ML estimates for real and hypothetical materials (not simulated directly).

With ML-r²SCAN+rVV10 shifted to the HSE06 gap, we obtain for triclinic AgBaKSb (space group #2) a refractive index at 589 nm of 3.8.